Surrogate-model predictions

the hexagonal PdTe(10-10)/α-Ta(100) interface was studied in ML-predicted r2SCAN+rVV10, where its ideal work of separation (W$_{sep}$) equals 3.48 J m-2.
Within ML-predicted r2SCAN+rVV10, Ir(111) on SiO2(110) (rutile structure) (remark: this method failed a lab check: a work of adhesion's change between two substrates) is found to have a separation work of 0.82 J m-2.
the tetragonal Ba$_{2}$CaWO$_{6}$(001)/orthorhombic PdSe$_{2}$(001) interface was studied in ML-predicted r2SCAN+rVV10, where its ideal work of separation (W$_{sep}$) equals 0.66 J m-2.
I4/m Ta4N5(001) on Fm-3m TaN(100) was studied in ML-predicted r2SCAN+rVV10, where its ideal work of separation (W$_{sep}$) equals 2.48 J m-2.
the orthorhombic Ru$_{4}$Si$_{3}$(001)/cubic ScAuSn(100) interface was studied in ML-predicted r2SCAN+rVV10 (remark: this method failed a lab check: work of separation), where its ideal work of separation (W$_{sep}$) equals 2.61 J m-2.
the WC-type MoP(0001)/D03 Fe$_{3}$Si(110) interface was studied in ML-predicted r2SCAN+rVV10, where its ideal work of separation (W$_{sep}$) equals 5.08 J m-2.
Within ML-predicted r2SCAN+rVV10, Cmmm Ta5B6(010) on Cmcm HfSi2(010) is found to have an ideal work of separation (W$_{sep}$) of 4.65 J m-2.
Within ML-predicted r2SCAN+rVV10, the trigonal Ta$_{2}$C(01-11)/rhombohedral CuInO$_{2}$(01-12) interface (remark: this method failed a lab check: work of separation) is found to have an ideal work of separation (W$_{sep}$) of 2.38 J m-2.
the hexagonal Tc(10-11)/hexagonal Ru(0001) interface was studied in ML-predicted r2SCAN+rVV10, where its ideal work of separation (W$_{sep}$) equals 5.51 J m-2.
Within ML-predicted r2SCAN+rVV10, the rhombohedral Bi(01-12)/hexagonal Nb$_{5}$N$_{6}$(10-10) interface is found to have an ideal work of separation (W$_{sep}$) of 1.99 J m-2.
the cubic LaRu$_{2}$(111)/tetragonal TmOI(001) interface was studied in ML-predicted r2SCAN+rVV10 (remark: this method failed a lab check: work of separation), where its ideal work of separation (W$_{sep}$) equals 0.89 J m-2.
P41212 Ti5Si4(100) on Cmcm CaSO4(001) was studied in ML-predicted r2SCAN+rVV10 (remark: this method failed a lab check: work of separation), where its ideal work of separation (W$_{sep}$) equals 0.84 J m-2.